Surrogate-model predictions

| Compound | System | Theory | Remark | E(+1/-1) − E_VBM [eV] |
|---|---|---|---|---|
| A-La2O3 | single I atom replacing O adjacent to Be at an interstitial site | ML-HSE06 | shallow levels aren't counted | 4.65 |